Approximate values: calculated results with some random noise added.

As for platinum containing dissolved tungsten at 750 kelvin, the grain-boundary segregation free energy ΔG_seg with approximate r²SCAN comes out at 0.05 eV.
System: O at a substitutional site in diamond (C); functional: approximate HSE; trap level Et − Ev (2-/-): about 5.15 eV.
For S on O's site in β-Ga2O3 (C2/m) (remark: S_O(+4) may not be converged; the host may rearrange around S_O(+4)), we find the approximate HSE trap depth Ec − Et (2+/4+) to be about 2.92 eV.
The approximate HSE number for the metastable trap depth Ec − Et (5+/6+) of a Zr atom occupying an In lattice site next to a C atom occupying an O lattice site in bixbyite In2O3 (Ia-3, cubic) (remark: the host may rearrange around C_O–Zr_In(+5); C_O–Zr_In(+5) may not be converged) is 2.59 eV.
Checked the approximate HSE metastable trap level Et − Ev (0/+) for a Si atom occupying a Zr lattice site next to a F atom occupying an O lattice site in monoclinic ZrO2 and got 5.1 eV.
Entry for a vacant Sn site next to a Nb atom occupying a Sn lattice site in rutile SnO2 (remark: Nb_Sn–v_Sn(+1) can rearrange into a lower defect; the host may rearrange around Nb_Sn–v_Sn(+1); the host may rearrange around Nb_Sn–v_Sn(0); Nb_Sn–v_Sn can rearrange into a lower defect): approximate HSE trap level Et − Ev (0/+) = about 1.69 eV.
For the segregation energy normalised per defect of a Σ5(100) twist grain boundary in W with N at interstitial site 2, approximate r²SCAN yields -3.1 eV.
Within approximate r²SCAN, the ΔE relative to the closest pair (lowest found, q = +1, d = 3.08 Å) for Ga on Al's site next to O on N's site in wurtzite AlN (P63mc) comes to 0.05 eV.
The predicted acceptor ionization energy (-/0) for a vacant F site next to a vacant Ca site in CaF2 (Fm-3m, cubic), using approximate PBE0, is 1.37 eV.
The entry for Mg on Hf's site next to Ti on Hf's site in HfO2 (Pca21) (remark: the host may rearrange around Mg_Hf–Ti_Hf(0)) records the approximate HSE metastable trap depth Ec − Et (-/0) as about 4.06 eV.
The table lists the approximate r²SCAN acceptor ionization energy (-/0) for Ga on In's site next to Zn on In's site in bixbyite In2O3 (Ia-3) as about 0.58 eV.
In the case of copper containing dissolved phosphorus at 500 kelvin, the grain-boundary segregation free energy ΔG_seg from approximate r²SCAN is about -0.89 eV.
Note that the approximate HSE06 with spin–orbit coupling segregation energy with respect to a bulk site for Sb replacing Si in atomic plane 1 of the interface between amorphous Ti0.50Si0.50 and Si (site 5, coordinated to 1 Ti and 4 Si, wide sample 6) is -0.66 eV.
Evaluating the interstitial energy in the germanium interior with respect to the main interface site for F as an interstitial at the interface of GaAs on Ge(110) (1.46×10¹⁴ per cm²) with approximate HSE gives about 0.27 eV.
